Crystal; Space group; Functional; Result
ClF8KRb2; Immm; ML-DFT-r2SCAN; hole mass 11.0 m_e
Co host with Pt solute at T = 450 K; -; ML-DFT-r2SCAN; free energy of segregation to grain boundaries -0.31 eV